Estimated by a model fitted to DFT

| Formula | Symmetry | System | Method | Remark | Result |
|---|---|---|---|---|---|
| CoSi2 | Fm-3m | Sn migration by the vacancy mechanism, fluorite-type, on Si's site, paired with a vacancy of Si | estimated DFT (r2SCAN) | - | migration barrier 2.11 eV |
| 2H-WSe2 | - | Hf substitutional on W next to Li in an interstitial position (Hf_{W}–Li_{i}) | ML-hybrid DFT (HSE06) | - | association energy (isolated defects minus complex) for neutral pair from neutral constituents 1.77 eV |
| HfSiO4 | I4_1/amd, no. 141 | W substitutional on Si next to a Zr substitutional on Hf (WSi–ZrHf) | ML-estimated hybrid DFT (HSE06) | shallow levels aren't counted | Ec − ε(3−/4−) 0.12 eV |
| 4H-SiC | P63mc | Al on Si's site next to N on Si's site | ML-estimated hybrid DFT (HSE06) | - | association energy (isolated defects minus complex) for EF at the VBM 0.55 eV |
| wurtzite GaN | P63mc | Nb on Ga's site next to P on N's site | estimated hybrid DFT (HSE06) | shallow levels aren't counted | ε(2+/+) − Ev 2.01 eV |
| diamond-cubic Ge | - | substitutional Si impurity next to Fe in an interstitial position (Si_{Ge}–Fe_{i}) | surrogate hybrid DFT (HSE06) | - | association energy (isolated defects minus complex) for Si_{Ge}^{0} + Fe_{i}^{+} ⇌ (Si_{Ge}–Fe_{i})^{+} 0.07 eV |
| rutile SnO2 | P4_2/mnm, no. 136 | S substitutional on O next to Cl in an interstitial position (S_{O}–Cl_{i}) | ML-estimated hybrid DFT (HSE06) | - | association energy (isolated defects minus complex) for S_{O}^{6+} + Cl_{i}^{+} ⇌ (S_{O}–Cl_{i})^{7+} -1.09 eV |
| diamond cubic Si | - | substitutional Pd impurity next to a substitutional Se impurity (PdSi–SeSi) | ML-hybrid DFT (HSE06) | shallow levels aren't counted | ε(+/0) − Ev 0.71 eV |
| monoclinic ZrO2 | P21/c | W on Zr's site next to interstitial Cl | ML-estimated hybrid DFT (HSE06) | shallow levels aren't counted | ε(2−/3−) − Ev 5.16 eV |
| In2O3 | Ia-3, no. 206 | Se interstitial migration, bixbyite, 2- charge state | surrogate hybrid DFT (HSE06) | - | migration barrier 1.84 eV |
| wurtzite ZnO | P6_3mc, no. 186 | Cl substitutional on O next to a Nb substitutional on Zn (ClO–NbZn) | ML-predicted hybrid DFT (HSE06) | - | association energy (isolated defects minus complex) for neutral pair from neutral constituents -0.66 eV |
| cubic Y2O3 | - | Sc substitutional on Y next to Be in an interstitial position (Sc_{Y}–Be_{i}) | ML-predicted hybrid DFT (HSE06) | shallow levels aren't counted | ε(2+/0) − Ev 4.41 eV |
| cubic ZnS | - | Ag substitutional on Zn next to a Se substitutional on S (AgZn–SeS) | ML-estimated hybrid DFT (HSE06) | shallow levels aren't counted | ε(+/0) − Ev 0.25 eV |
| low quartz (SiO2) | - | Y substitutional on Si next to Li in an interstitial position (Y_{Si}–Li_{i}) | ML-hybrid DFT (HSE06) | - | association energy (isolated defects minus complex) for Y_{Si}^{-} + Li_{i}^{-} ⇌ (Y_{Si}–Li_{i})^{2-} 0.16 eV |
| alpha-SnO | P4/nmm, no. 129 | Sc substitutional on Sn next to a Zn substitutional on Sn (ScSn–ZnSn) | estimated hybrid DFT (HSE06) | shallow levels aren't counted | ε(+/0) − Ev 0.14 eV |
| AlAs | F-43m, no. 216 | Br interstitial migration, zinc-blende, 1- charge state | ML-DFT (r2SCAN) | - | migration barrier 1.13 eV |